ML-r²SCAN shifted to the HSE06 gap predicts that H₃O₁₄Se₅Tl₅ (C2/m, monoclinic) has an α_dir(589 nm) of 0.0 per μm.